Approximate values from a learned model for materials that may not exist.

ML-r2SCAN+rVV10 predicts that amorphous Ti54Nb46 oxide (remark: a learned potential made the glass) has a formation energy of -3.07 eV per atom.
ML-r2SCAN+rVV10 gives a-As–P–S (45 at.% As, 3 at.% P and 52 at.% S) (remark: a learned potential made the glass) a formation energy of -0.04 eV per atom.
ML-r2SCAN+rVV10 predicts that amorphous zinc hafnium tin silicon oxide (Hf/(Zn+Hf+Sn+Si) = 0.25, Sn/(Zn+Hf+Sn+Si) = 0.2, Si/(Zn+Hf+Sn+Si) = 0.17) (remark: a learned potential made the glass) has a formation energy of -2.48 eV per atom.
ML-r2SCAN+rVV10 gives a-SiAlON (30.6 at.% Si, 10.7 at.% Al, 21.7 at.% O and 37 at.% N) (remark: a learned potential made the glass) a formation energy of -1.76 eV per atom.
ML-r2SCAN+rVV10 predicts that amorphous boron strontium hafnium oxide (Sr/(B+Sr+Hf) = 0.44, Hf/(B+Sr+Hf) = 0.08) (remark: a learned potential made the glass) has a formation energy of -3.06 eV per atom.
ML-r2SCAN+rVV10 predicts that amorphous tungsten tantalum niobium silicon oxide (Ta/(W+Ta+Nb+Si) = 0.28, Nb/(W+Ta+Nb+Si) = 0.14, Si/(W+Ta+Nb+Si) = 0.09) (remark: a learned potential made the glass) has a formation energy of -2.55 eV per atom.
ML-r2SCAN+rVV10 predicts that amorphous silicon lead germanium aluminum oxide (Pb/(Si+Pb+Ge+Al) = 0.1, Ge/(Si+Pb+Ge+Al) = 0.09, Al/(Si+Pb+Ge+Al) = 0.04) (remark: a learned potential made the glass) has a formation energy of -2.77 eV per atom.
ML-r2SCAN+rVV10 predicts that a-GeAlON (21.9 at.% Ge, 16.5 at.% Al, 47.4 at.% O and 14.2 at.% N) (remark: a learned potential made the glass) has a formation energy of -1.93 eV per atom.